Surrogate-model predictions (not calculations).

With ML-DFT-r2SCAN, we obtain for Te₃Se (001) in C2/m, No. 12 a surface energy of 0.13 J m⁻².
Calculations on C15 PuAl₂ (331) with ML-DFT-r2SCAN yield a surface energy of 1.35 J m⁻².